Task: estimate the ML-HSE06 result for the (010) surface of Ca5Sb2As in Pnma (from the bulk band edges).
Answer: ionization energy 3.3 eV